Estimated by a model fitted to DFT

compound	symmetry	case	method	result
SiC	P63mc	Ta migration by the interstitial mechanism, 4H, charge +4	surrogate r2SCAN	migration barrier 2.06 eV
monoclinic HfO2	-	Se substituting for O as a nearest neighbour of an extra K atom between lattice sites	ML-predicted HSE06	binding energy (positive if they attract) (Se_O(+2) + K_i(+1) → Se_O–K_i(+3)) -0.16 eV